Machine-learning estimates, not calculations

- I4/mmm TiAl3(112) on P42/nmc HfO2(100): ML-r²SCAN+rVV10 (remark: this method failed a lab check: work of separation) interface separation energy 1.41 J m⁻²
- PtCoO2(0001) (R-3m) on a K3Bi(0001) (P6_3/mmc) substrate: ML-r²SCAN+rVV10 (remark: this method failed a lab check: work of separation) interface separation energy 2.17 J m⁻²
- YZn(100) (Pm-3m) on a LaOS(110) (Cmce) substrate: ML-r²SCAN+rVV10 (remark: this method failed a lab check: work of separation) interface separation energy 2.97 J m⁻²
- Pd16S7(110) (I-43m) on a BPO4(100) (I-4) substrate: ML-r²SCAN+rVV10 (remark: this method failed a lab check: work of separation) interface separation energy 0.56 J m⁻²
- HfH2(112) (I4/mmm) on a Nb3Si2(110) (P4/mbm) substrate: ML-r²SCAN+rVV10 interface separation energy 2.89 J m⁻²
- NbAs(101) (I4_1md) on a Ba2BiSbO6(10-11) (R-3) substrate: ML-r²SCAN+rVV10 (remark: this method failed a lab check: work of separation) interface separation energy 1.09 J m⁻²
- PbSe(100) (Fm-3m) on a BiOBr(001) (P4/nmm) substrate: ML-r²SCAN+rVV10 interface separation energy 0.28 J m⁻²
- TiN(100) (Fm-3m) on a NiB(010) (Cmcm) substrate: ML-r²SCAN+rVV10 interface separation energy 2.86 J m⁻²
- TmAu(100) (Pm-3m) on a GeTe(100) (Fm-3m) substrate: ML-r²SCAN+rVV10 (remark: this method failed a lab check: work of separation) interface separation energy 2.22 J m⁻²
- NaF(100) (Fm-3m) on a Cu2CdSiS4(110) (Pmn2_1) substrate: ML-r²SCAN+rVV10 interface separation energy 0.29 J m⁻²
- Cmcm TiSi2(010) on P63/mmc Hf2S(0001): ML-r²SCAN+rVV10 interface separation energy 4.37 J m⁻²
- Pm-3m VRh3(110) on Fm-3m Cu(111): ML-r²SCAN+rVV10 interface separation energy 3.57 J m⁻²
- Ba3P4(010) (Fdd2) on a SrMg2N2(0001) (P-3m1) substrate: ML-r²SCAN+rVV10 interface separation energy 0.63 J m⁻²
- Zr2InN(10-10) (P6_3/mmc) on a RbO(011) (Immm) substrate: ML-r²SCAN+rVV10 (remark: this method failed a lab check: work of separation) interface separation energy 0.36 J m⁻²
- Mn2Au(001) (I4/mmm) on a TmMg(100) (Pm-3m) substrate: ML-r²SCAN+rVV10 interface separation energy 2.76 J m⁻²
- SrO(001) (rock salt structure)–CuPd(110) interface: ML-r²SCAN+rVV10 (remark: this method failed a lab check: a work of adhesion's change between two substrates) work of interfacial separation per unit area 1.12 J m⁻²
- RbO(011) (Immm) on a Cs2O(0001) (R-3m) substrate: ML-r²SCAN+rVV10 interface separation energy 0.14 J m⁻²
- Y5Si3(0001) (P6_3/mcm) on an Au(111) (Fm-3m) substrate: ML-r²SCAN+rVV10 interface separation energy 3.18 J m⁻²
- Ni3Si(110) (Pm-3m) on a NiFe2O4(100) (Imma) [spinel (110)] substrate: ML-r²SCAN+rVV10 (remark: this method failed a lab check: work of separation) interface separation energy 2.49 J m⁻²
- Cu2SiSe3(010) (Cc) on a TlI(001) (Cmcm) substrate: ML-r²SCAN+rVV10 interface separation energy 0.38 J m⁻²
- Nb2AlC(0001) (P6_3/mmc) on a Cr3Si(111) (Pm-3n) substrate: ML-r²SCAN+rVV10 interface separation energy 5.48 J m⁻²
- Pm-3m PrHg(111) on P63/mcm Nb5N6(0001): ML-r²SCAN+rVV10 interface separation energy 3.03 J m⁻²
- Ti2GaN(10-10) (P6_3/mmc) on a MgF2(100) (P4_2/mnm) substrate: ML-r²SCAN+rVV10 (remark: this method failed a lab check: work of separation) interface separation energy 0.81 J m⁻²
- AuZn(100) (Pm-3m) on a MoS2(0001) (R3m) substrate: ML-r²SCAN+rVV10 (remark: this method failed a lab check: work of separation) interface separation energy 0.91 J m⁻²
- Mo5Ge3(100) (I4/mcm) on a Nb(100) (Im-3m) substrate: ML-r²SCAN+rVV10 interface separation energy 3.36 J m⁻²
- NdS(100) (Fm-3m) on a ScF3(100) (Pm-3m) substrate: ML-r²SCAN+rVV10 (remark: this method failed a lab check: work of separation) interface separation energy 0.97 J m⁻²
- Fm-3m Al(110) on P4/nmm CaHI(001): ML-r²SCAN+rVV10 (remark: this method failed a lab check: work of separation) interface separation energy 0.24 J m⁻²
- NbTe4(110) (P4/mcc) on a Ca3SiO(100) (Pnma) substrate: ML-r²SCAN+rVV10 (remark: this method failed a lab check: work of separation) interface separation energy 1.49 J m⁻²
- PtSi(011) (Pnma) on a CuInS2(103) (I-42d) substrate: ML-r²SCAN+rVV10 (remark: this method failed a lab check: work of separation) interface separation energy 1.64 J m⁻²
- BaMoO3(111) (Pm-3m) on a BaNiO3(10-10) (P6_3/mmc) substrate: ML-r²SCAN+rVV10 (remark: this method failed a lab check: work of separation) interface separation energy 3.63 J m⁻²
- SrNbO3(010) (Pnma) on a TiCoSb(100) (F-43m) substrate: ML-r²SCAN+rVV10 (remark: this method failed a lab check: work of separation) interface separation energy 2.21 J m⁻²
- RuAl(100) (Pm-3m) on a ZnCl2(010) (Pna2_1) substrate: ML-r²SCAN+rVV10 (remark: this method failed a lab check: work of separation) interface separation energy 1.75 J m⁻²